Machine-learning estimates, not calculations

## monoclinic gallium sesquioxide, Ni–Zr complex (Niᵢ–Zr_{Ga})
surrogate hybrid DFT (HSE06) results
remark: shallow levels aren't counted
transition level above valence band (+3/+2): 2.06 eV

## HfO2 (Pca21), interstitial Cr next to interstitial H
ML-hybrid DFT (HSE06) results
remark: shallow levels aren't counted
transition level above valence band (+2/+1): 3.48 eV

## ordered Hf₀.₅Zr₀.₅O₂ (Pc, #7), Re–C complex (Re_{Zr}–C_{O}), an ordered alloy
surrogate hybrid DFT (HSE06) results
remark: shallow levels aren't counted
transition level above valence band (-4/-5): 5.46 eV

## diamond cubic Si (Fd-3m), C on Si's site next to interstitial vanadium (V, which isn't a vacancy)
ML-hybrid DFT (HSE06) results
remark: shallow levels aren't counted
transition level above valence band (+1/0): 0.79 eV

## alpha-quartz GeO2 (P3121), C on O's site next to Hf on Ge's site
ML-estimated hybrid DFT (HSE06) results
remark: shallow levels aren't counted
transition level above valence band (+2/+1): 2.33 eV

## wurtzite zinc monoxide, Mo–Li complex (Mo_{Zn}–Li_{Zn})
ML-estimated hybrid DFT (HSE06) results
remark: shallow levels aren't counted
transition level above valence band (+2/+1): 1.3 eV

## 2H-aluminium nitride, N–As complex (Nᵢ–As_{N})
ML-estimated hybrid DFT (HSE06) results
remark: shallow levels aren't counted
transition level above valence band (-1/-3): 4.95 eV

## cubic yttrium sesquioxide (Ia-3, #206), Ca–C complex (Ca_{Y}–C_{O})
ML-estimated hybrid DFT (HSE06) results
remark: shallow levels aren't counted
transition level above valence band (+3/+1): 3.04 eV

## 4H-carborundum, vanadium incorporated on the Si sublattice adjacent to Ti incorporated on the Si sublattice
ML-predicted hybrid DFT (HSE06) results
remark: shallow levels aren't counted
transition level above valence band (+1/0): 1.06 eV